Values estimated by a neural network for real and hypothetical materials (not first-principles results):

| crystal | space group | method | electronic permittivity |
|---|---|---|---|
| (NH4)2SiF6 | I4/m | ML-hybrid DFT (HSE06) | 1.97 |